monoclinic Ti4CrC3 in C2/c | ML-r2SCAN, from the Fermi surface | mean plasma frequency: 1.93 eV
tetragonal Yb3In4Si3Pd2 in I-4m2 | ML-r²SCAN | plasma frequency: 2.51 eV
TaSn2Te4F3 in P4mm | ML-r2SCAN+rVV10 | plasma frequency: 2.97 eV
PdIrPbS4 in Pmmm | ML-r²SCAN | plasma frequency: 2.32 eV
BaMg10Zn2 in Fmmm | ML-r²SCAN | plasma frequency: 4.33 eV
trigonal ZrTiGeAs in P-3m1 | ML-r²SCAN | plasma frequency: 3.02 eV
cubic Nb4Mn2C in Fd-3m | ML-r²SCAN | plasma frequency: 1.68 eV
Y2CoRuZn in Imm2 | ML-r²SCAN | plasma frequency: 3.17 eV